Surrogate-model predictions for real and hypothetical materials:

ML-DFT (r2SCAN) gives tetragonal Hf₄Co₃Rh (No. 139) an interband ε2 (1.5 eV) of 14.6.

ML-DFT (r2SCAN) predicts that tetragonal BaAu₂Zn₆ (No. 123) has an interband ε2 (1.5 eV) of 30.2.

ML-DFT (r2SCAN) gives tetragonal Ba₂ScAg₃Ga₄ (No. 115) an interband ε2 (1.5 eV) of 21.8.

ML-DFT (r2SCAN) gives orthorhombic ZrZn₂Si₃ (No. 65) an interband ε2 (1.5 eV) of 30.4.

ML-DFT (r2SCAN) gives AgS3 (I4/mmm) an interband ε2 (1.5 eV) of 11.1.

ML-DFT (r2SCAN) gives BaPd4Sb2 (C2/m) an interband ε2 (1.5 eV) of 16.0.

ML-DFT (r2SCAN) gives orthorhombic DyCoAl (No. 62) an interband ε2 (1.5 eV) of 28.0.

ML-DFT (r2SCAN) gives orthorhombic Hf₆CuMg₅ (No. 71) an interband ε2 (1.5 eV) of 29.2.

ML-DFT (r2SCAN) predicts that monoclinic Ti₁₂Ni₂Pd₃Rh (No. 12) has an interband ε2 (1.5 eV) of 36.2.

ML-DFT (r2SCAN) predicts that Zn4GaPdPt (R-3m) has an interband ε2 (1.5 eV) of 23.8.

ML-DFT (r2SCAN) gives Ba2InSn2 (C2/m) an interband ε2 (1.5 eV) of 17.5.

ML-DFT (r2SCAN) gives rhombohedral Sc₉InSn₃N₁₁ (No. 166) an interband ε2 (1.5 eV) of 7.3.